Output of a DFT surrogate for known or invented materials.

Calculations on monoclinic Sr₂YOsO₆ [P2₁/c, #14] with ML-r²SCAN+U yield a m_e* of 0.85 m_0.